{"formula": "AlBa2Se4 (100) surface", "sg": "P-1, no. 2", "xc": "ML-r2SCAN+rVV10", "energy of filled surface states above the top of the valence band [eV]": 0.180}
{"formula": "Zn10PbN2H8Br2", "sg": "P-1, no. 2", "xc": "ML-r2SCAN+rVV10", "spacing of the two lowest CBs [eV]": 0.56}
{"formula": "Sc2CaTe4", "sg": "I-42m, no. 121", "xc": "ML-r2SCAN", "minimum phonon thermal conductivity [W/(m K)]": 0.340}
{"formula": "W2CuBiO8", "sg": "P2/c, no. 13", "xc": "ML-r2SCAN", "11 component of the elastic stiffness tensor in Voigt notation [GPa]": 158}
{"formula": "MnLaFrS3", "sg": "Cmcm, no. 63", "xc": "ML-r2SCAN+rVV10", "energy separation to the next valence band of the same spin [eV]": 0.000}
{"formula": "Sc5In2Ir9O17", "sg": "P63/mcm", "xc": "ML-r2SCAN", "transverse sound velocity [km/s]": 2.70}
{"formula": "In3IrCs3O8", "sg": "Cmme, no. 67", "xc": "ML-r2SCAN shifted to the HSE06 gap", "RI at 589 nm (along c)": 2.03}
{"formula": "Mg3SrF8", "sg": "Pm-3m, no. 221", "case": "temperature: 300 K", "xc": "ML-r2SCAN", "thermal-conductivity-weighted median phonon lifetime [ps]": 2.32}